Surrogate-model predictions

With ML-r²SCAN+rVV10, we obtain for tetragonal AgGaS2(110) covered by cubic Pd3Sn(100) (remark: this method failed a lab check: work of separation) a work of separation of 1.8 J/m².
With ML-r²SCAN+rVV10, we obtain for monoclinic BiO2(100) covered by cubic K2Te(111) a work of separation of 0.98 J/m².
With ML-r²SCAN+rVV10, we obtain for tetragonal Fe2B(001) covered by hexagonal Ti5Si3(10-10) a work of separation of 4.85 J/m².
With ML-r²SCAN+rVV10, we obtain for hexagonal Pt2Si3(0001) covered by hexagonal TaSi2(10-10) a work of separation of 3.21 J/m².
Calculations on tetragonal CuAlSe2(103) covered by tetragonal In(101) with ML-r²SCAN+rVV10 (remark: this method failed a lab check: work of separation) yield a work of separation of 0.74 J/m².
Calculations on tetragonal Hf2Si(001) covered by cubic Ti3AlC(100) with ML-r²SCAN+rVV10 yield a work of separation of 4.11 J/m².
With ML-r²SCAN+rVV10, we obtain for AgMg(110) on a CaZrO3(001) (orthorhombic perovskite structure) substrate (remark: this method failed a lab check: a work of adhesion's change between two substrates) a work of separation of 1.27 J/m².
With ML-r²SCAN+rVV10, we obtain for cubic GaP(100) covered by cubic YMg(110) (remark: this method failed a lab check: work of separation) a work of separation of 2.7 J/m².
With ML-r²SCAN+rVV10, we obtain for tetragonal ZnSnSb2(110) covered by hexagonal Pd2Ge(11-21) (remark: this method failed a lab check: work of separation) a work of separation of 1.42 J/m².
With ML-r²SCAN+rVV10, we obtain for monoclinic Pt6Si5(001) covered by trigonal PtTe2(0001) a work of separation of 1.38 J/m².
Calculations on Ce(001) on a Sr-terminated SrZrO3(010) (orthorhombic perovskite structure) substrate with ML-r²SCAN+rVV10 (remark: this method failed a lab check: a work of adhesion's change between two substrates) yield a work of separation of 1.22 J/m².
Calculations on cubic Au(110) covered by orthorhombic Ru2Si(010) with ML-r²SCAN+rVV10 yield a work of separation of 2.86 J/m².